ML-r²SCAN predicts that Si0.74Zr0.19B0.07Ox glass (remark: a learned potential made the glass) has a dielectric constant κ (static) of 5.4.
ML-r²SCAN predicts that amorphous Ge27S15Se58 (remark: a learned potential made the glass) has a dielectric constant κ (static) of 7.1.
ML-r²SCAN predicts that Hf-Si-Lu-O-N glass (cation ratio Hf:Si:Lu = 68:24:8, N/(N+O) = 0.11) (remark: a learned potential made the glass) has a dielectric constant κ (static) of 15.
ML-r²SCAN predicts that Ge–Sb–Se glass (14 at.% Ge, 26 at.% Sb and 60 at.% Se) (remark: a learned potential made the glass) has a dielectric constant κ (static) of 18.
ML-r²SCAN gives SnSiZnOx glass (Sn:Si:Zn = 87:7:6) (remark: a learned potential made the glass) a dielectric constant κ (static) of 14.
ML-r²SCAN predicts that Zn-Hf-O-N glass (cation ratio Zn:Hf = 74:26, N/(N+O) = 0.5) (remark: a learned potential made the glass) has a dielectric constant κ (static) of 17.
ML-r²SCAN predicts that amorphous Si56Ti44 oxide (remark: a learned potential made the glass) has a dielectric constant κ (static) of 8.
ML-r²SCAN gives Si0.54K0.34Y0.12Ox glass (remark: a learned potential made the glass) a dielectric constant κ (static) of 7.0.
ML-r²SCAN predicts that HfYOx glass (Hf:Y = 80:20) (remark: a learned potential made the glass) has a dielectric constant κ (static) of 19.
ML-r²SCAN gives AlGeOx glass (Al:Ge = 95:5) (remark: a learned potential made the glass) a dielectric constant κ (static) of 9.
ML-r²SCAN gives Hf-Ti-O-N glass (cation ratio Hf:Ti = 58:42, N/(N+O) = 0.18) (remark: a learned potential made the glass) a dielectric constant κ (static) of 25.
ML-r²SCAN predicts that Si0.44La0.43Mg0.13Ox glass (remark: a learned potential made the glass) has a dielectric constant κ (static) of 14.
ML-r²SCAN predicts that Si0.39Al0.36Ti0.15B0.1Ox glass (remark: a learned potential made the glass) has a dielectric constant κ (static) of 6.4.
ML-r²SCAN gives Ge0.51W0.27Si0.22Ox glass (remark: a learned potential made the glass) a dielectric constant κ (static) of 6.1.
ML-r²SCAN predicts that Ta0.56Al0.3Nb0.14Ox glass (remark: a learned potential made the glass) has a dielectric constant κ (static) of 15.
ML-r²SCAN predicts that Si-Y-Ta-O-N glass (cation ratio Si:Y:Ta = 53:26:21, N/(N+O) = 0.5) (remark: a learned potential made the glass) has a dielectric constant κ (static) of 14.
ML-r²SCAN gives Al–Ba–Se glass (46 at.% Al, 26 at.% Ba and 28 at.% Se) (remark: a learned potential made the glass) a dielectric constant κ (static) of 14.
ML-r²SCAN gives indium zinc gallium oxide glass (In0.67Zn0.26Ga0.07O1.37) (remark: a learned potential made the glass) a dielectric constant κ (static) of 15.
ML-r²SCAN predicts that Si0.36Al0.28B0.27P0.09Ox glass (remark: a learned potential made the glass) has a dielectric constant κ (static) of 4.4.
ML-r²SCAN gives In0.56Sr0.32Si0.12Ox glass (remark: a learned potential made the glass) a dielectric constant κ (static) of 14.
ML-r²SCAN gives Ge–As–Se glass (42 at.% Ge, 30 at.% As and 28 at.% Se) (remark: a learned potential made the glass) a dielectric constant κ (static) of 19.
ML-r²SCAN predicts that Ta0.69Si0.24Ga0.07Ox glass (remark: a learned potential made the glass) has a dielectric constant κ (static) of 13.
ML-r²SCAN predicts that Hf0.39Zr0.21Al0.22Mg0.18Ox glass (remark: a learned potential made the glass) has a dielectric constant κ (static) of 17.
ML-r²SCAN gives amorphous Ta51Ga34Ti15 oxide (remark: a learned potential made the glass) a dielectric constant κ (static) of 16.
ML-r²SCAN predicts that Si0.74Ba0.14Hf0.12Ox glass (remark: a learned potential made the glass) has a dielectric constant κ (static) of 6.6.
ML-r²SCAN predicts that Si0.54B0.21Sr0.14Ba0.11Ox glass (remark: a learned potential made the glass) has a dielectric constant κ (static) of 6.6.
ML-r²SCAN gives LuHfOx glass (Lu:Hf = 86:14) (remark: a learned potential made the glass) a dielectric constant κ (static) of 16.
ML-r²SCAN predicts that Zr0.55Ti0.26Ba0.19Ox glass (remark: a learned potential made the glass) has a dielectric constant κ (static) of 21.
ML-r²SCAN predicts that Al–N–H glass (41 at.% Al, 52 at.% N and 7 at.% H, ρ = 2.312 g/cm³) (remark: a learned potential made the glass) has a dielectric constant κ (static) of 8.
ML-r²SCAN gives amorphous Sn54Ca30P16 oxide (remark: a learned potential made the glass) a dielectric constant κ (static) of 12.
ML-r²SCAN gives amorphous Si80N20 at 2.250 g/cm³ (remark: a learned potential made the glass) a dielectric constant κ (static) of 15.
ML-r²SCAN gives Sn0.54Zn0.31Zr0.15Ox glass (remark: a learned potential made the glass) a dielectric constant κ (static) of 16.